Q: What does ML-DFT (r2SCAN) give for SrSiH6 in R-3m?
A: The elastic shear modulus is 29 GPa.

Task: estimate the ML-r²SCAN with HSE06's shift result for amorphous Mg43W31Ti17Si9 oxide (remark: a learned potential made the glass; this method failed a lab check).
Answer: estimated Tauc gap 4.3 eV

Task: estimate the ML-DFT (r2SCAN) result for the (221) surface of Ge4Ni3 in P-1.
Answer: O adsorption energy (r2SCAN) 0.2 eV

Q: What does ML-r²SCAN+rVV10 give for a neutral Ge vacancy (V_{Ge}) in Zr4GeTe5 in R-3m (Ge-rich)?
A: The defect formation enthalpy ΔHf is 2.8 eV.

Q: What does ML-r²SCAN+rVV10 give for amorphous Si0.49Y0.26B0.25O1.75 (remark: a learned potential made the glass)?
A: The density is 3.1 g/cc.

Task: estimate the ML-r²SCAN+rVV10 result for Ag2ZnSiTeSe3 in Cm.
Answer: estimated band gap Eg 0.7 eV

Q: What does ML-r²SCAN+rVV10 give for Pnma SrV2O6(100) on P-3m1 PtS2(0001) (remark: this method failed a lab check)?
A: The work per unit area to separate the interface into two free surfaces is 0.1 J/m2.

Task: estimate the ML-r²SCAN with hybrid band edges result for amorphous La0.5Lu0.5O1.09N0.27 on Si (remark: a learned potential made the glass; this method failed a lab check).
Answer: ΔEc (La0.5Lu0.5O1.09N0.27 relative to Si) 1.3 eV

Q: What does ML-r²SCAN with hybrid band edges give for amorphous Y0.7La0.3O0.91N0.39 deposited on 4H-SiC (remark: a learned potential made the glass; this method failed a lab check)?
A: The ΔEc (Y0.7La0.3O0.91N0.39 relative to 4H-SiC) is -0.4 eV.

Task: estimate the ML-r²SCAN+rVV10 result for amorphous Ta69Ba22Nb9 oxide (remark: a learned potential made the glass).
Answer: formation energy per atom -3.1 eV/atom

Task: estimate the ML-r²SCAN+U result for CrSnSiO6 in Cc (remark: without LO-TO splitting).
Answer: ω_max(Γ) 864 cm-1

Task: estimate the ML-r²SCAN+rVV10 result for amorphous Si0.73Na0.2B0.07O1.66 (remark: a learned potential made the glass).
Answer: formation energy per atom -2.9 eV/atom

Q: What does ML-r²SCAN with HSE06 band edges give for the trinickel silicide–3C-SiC(110) interface (remark: this method failed a lab check)?
A: The electron injection barrier is 0.6 eV.

Q: What does ML-DFT (r2SCAN) give for the (0001) surface plane of ScZr2N2Te in P6_3/mmc?
A: The vacuum work function is 4.7 eV.

Q: What does ML-r²SCAN+rVV10 with HSE06 band edges give for cubic PtAl(100) deposited on orthorhombic antimony trisulfide (100) (remark: this method failed a lab check)?
A: The electron injection barrier is 0.6 eV.

Q: What does ML-r²SCAN+rVV10 give for C7H5CuN4S in P21/c?
A: The mh* is 5 mₑ.

Task: estimate the ML-hybrid DFT (HSE06) result for the (0001) surface of NiOsO3 in R-3 (from the bulk band edges).
Answer: ionization energy 5.1 eV

Q: What does ML-r²SCAN+rVV10 give for an iridium(100) contact to single-layer platinum disulfide?
A: The energy per unit area to separate the interface into unrelaxed slabs is 2.2 J/m2.

Q: What does ML-DFT (r2SCAN) give for the (0001) surface plane of Ni9Ag17As in R3m?
A: The surface energy per unit area is 0.8 J/m2.

Q: What does ML-r²SCAN+rVV10 with HSE06 band edges give for monoclinic hafnium tritelluride (001) deposited on trigonal SrZn2As2(10-11) (remark: this method failed a lab check)?
A: The electron injection barrier is 1.3 eV.

Q: What does ML-r²SCAN with HSE06 band edges give for the Sc5Si3–gallium nitride (10-10) interface (remark: this method failed a lab check)?
A: The electron injection barrier is 0.7 eV.

Q: What does ML-DD-RSH-CAM give for technetium on the zinc site in tetragonal Cs₃ZnH₅ in No. 140 (remark: further charges may be stable)?
A: The (1+/0) defect level above the top of the valence band is 2.9 eV.

Task: estimate the ML-r²SCAN+rVV10 result for amorphous Si46Hf36Y18 oxynitride with 35% N (remark: a learned potential made the glass).
Answer: Young's modulus E 131 GPa

Q: What does ML-DFT (r2SCAN) give for a neutral In vacancy in Tm2In8FeNi3 in Ama2 (In-rich)?
A: The defect formation enthalpy ΔHf is 1.0 eV.